Within ML-HSE06+SOC, In0.1875Ga0.8125As0.625Sb0.375/Al0.75Ga0.25Sb on GaAs(001) (remark: this method failed a lab check) is found to have a valence-band offset (In0.1875Ga0.8125As0.625Sb0.375 minus Al0.75Ga0.25Sb) of -0.2 eV.